According to ML-r2SCAN meta-GGA, the Cr–Cu antisite pair in Cr2Cu (Fd-3m) (charge: 0) has a formation energy of a pair of neighbouring anti-site defects of 0.87 eV.
At the ML-r2SCAN+D3 level, a-Ge0.1Te0.82Se0.08 (remark: a learned potential made the glass) shows an estimated band gap excluding tail states of 0.94 eV.